GaAlAs₂O₈ (No. 162); ML-r2SCAN; electronic permittivity by r2SCAN 3.7
ZnAlSb2 (I-42d), (101) surface; ML-r2SCAN+rVV10; work function 4.8 eV